Estimates, from a fitted model

For each compound: ML-estimated Young's modulus [GPa]; ML-estimated incompressibility [GPa]; ML-estimated polycrystalline shear modulus [GPa]; ML-estimated thermal conductivity [W/(m K)]
Ag$_{0.9}$Ge$_{0.1}$: 73, 100, 25.1, 63
Ta$_{0.86}$Zr$_{0.14}$C: 514, 320, 220, 37
Mo$_{0.84}$V$_{0.16}$N: 482, 350, 189, 19
CuF4: 41.4, 23, 16.7, 3.4
Co$_{3}$SiB$_{2}$: 334, 250, 130, 17
ZrCoGe: 226, 160, 87, 7.1
Pd$_{0.8}$Co$_{0.2}$O: 135, 200, 52, 15
Ga$_{4}$Hf: 137, 90, 54, 26
Ru$_{3}$P: 245, 270, 90, 9
CuC [P6$_{3}$/mmc]: 127, 100, 49.7, 24
Re$_{0.4}$Ru$_{0.6}$ [P6$_{3}$/mmc]: 485, 330, 192, 54
Ti$_{3}$Nb$_{2}$Ga$_{3}$N$_{2}$: 258, 180, 102, 13
TaBr: 43.0, 31, 16.2, 3.3
RuSi2: 274, 200, 114, 17
Nb$_{8.2}$Co$_{4.8}$: 214, 210, 75, 13
Sm2Hf2O7: 235, 180, 94, 2.0
Zr$_{0.56}$Ti$_{0.44}$Ni$_{2}$: 220, 180, 80, 11
Ti$_{0.07}$Zr$_{0.93}$B$_{2}$ [P6/mmm]: 518, 240, 234, 110
NbClCr2O8: 44.1, 30, 17.6, 3.0
Zr0.2Ti0.8C0.98: 433, 230, 180, 34
Sc$_{3}$Mg$_{0.01}$In$_{0.99}$C: 200, 110, 85, 4.8
Al$_{0.72}$Ti$_{0.08}$Co$_{6.32}$W$_{0.88}$: 266, 210, 100, 19
CeZrS$_{4}$: 83, 71, 32.0, 1.4
SrPO3: 84, 68, 33.1, 2.2
Hf$_{0.91}$Mo$_{0.09}$C: 441, 250, 188, 22
CoNi$_{2}$: 221, 190, 83, 140
B2GeMo5: 361, 270, 139, 22
Te$_{2}$Ni$_{0.9}$Os$_{0.1}$: 69, 55, 26.3, 17
La3PO7: 130, 120, 48.9, 2.2
Si$_{0.05}$C$_{0.95}$: 832, 360, 378, 502
CaGeN2: 164, 130, 64, 13
ZnCd3.5Pb1.5O6: 99, 100, 37.1, 1.6